Surrogate-model predictions

I41/amd Sn(101) on Cmce KO(110)
functional: surrogate r²SCAN+rVV10
remark: this method failed a lab check: work of separation
work per unit area to separate the interface into two free surfaces: 0.62 J m-2